Surrogate-model predictions

Task: estimate the ML-r²SCAN+rVV10 result for L12 VIr$_3$(100)/orthorhombic PtGe$_2$(110).
Answer: work of separation 4 J/m²

Task: estimate the ML-r²SCAN+rVV10 result for hexagonal Zn(0001)/orthorhombic LaRh(010).
Answer: work of separation 1.8 J/m²

Q: What does ML-r²SCAN+rVV10 give for orthorhombic Sr$_2$SnS$_4$(100)/tetragonal CsAuCl$_3$(112)?
A: The work of separation is 0.5 J/m².

Task: estimate the ML-r²SCAN+rVV10 result for fcc Al(110)/fcc Au(110).
Answer: work of separation 3.2 J/m²

Task: estimate the ML-r²SCAN+rVV10 result for rhombohedral Zr$_3$O(10$\bar{1}$1)/tetragonal ZrSiS(001).
Answer: work of separation 2 J/m²

Q: What does ML-r²SCAN+rVV10 give for tetragonal Sr$_3$Ti$_2$O$_7$(001)/hexagonal TlInS$_2$(10$\bar{1}$0)?
A: The work of separation is 0.6 J/m².

Q: What does ML-r²SCAN+rVV10 give for hexagonal Co(10$\bar{1}$0)/monoclinic Hf$_2$Te(001)?
A: The work of separation is 2.1 J/m².

Task: estimate the ML-r²SCAN+rVV10 result for hexagonal Ti(10$\bar{1}$0)/half-Heusler YPtSb(100) (remark: this method failed a lab check: work of separation).
Answer: work of separation 3.2 J/m²

Task: estimate the ML-r²SCAN+rVV10 result for I4mm BaSrTi2O6(110) [perovskite (100)] on Pnma SrHfO3(010).
Answer: work of separation 3.1 J/m²

Q: What does ML-r²SCAN+rVV10 give for Fd-3m YNi2(111) on F-43m TaRuSb(110) (remark: this method failed a lab check: work of separation)?
A: The work of separation is 3.2 J/m².

Task: estimate the ML-r²SCAN+rVV10 result for cubic CoAl(110)/cubic V$_3$Si(110).
Answer: work of separation 4.6 J/m²

Task: estimate the ML-r²SCAN+rVV10 result for tetragonal Ta$_5$Si$_3$(211)/rhombohedral YOF(0001) (remark: this method failed a lab check: work of separation).
Answer: work of separation 0.8 J/m²